Estimated by a model fitted to DFT

Calculations on hexagonal V2GaC(0001) deposited on cubic LaMg(110) with ML-estimated r2SCAN+rVV10 yield a work of separation of 2.92 J/m².
With ML-estimated r2SCAN+rVV10, we obtain for lead(001)/Zr-terminated zirconium tin carbide (0001) (remark: this method has passed no lab check, and failed one on pairs that react) a work of separation of 2.54 J/m².
With ML-estimated r2SCAN+rVV10, we obtain for rhombohedral molybdenum disulfide (0001) deposited on tetragonal AlGaAs2(100) [zincblende (110)] a work of separation of 0.24 J/m².
With ML-estimated r2SCAN+rVV10, we obtain for cubic scandium monosulfide (100) deposited on monoclinic lithium orthotantalate (001) (remark: this method failed a lab check: work of separation) a work of separation of 0.87 J/m².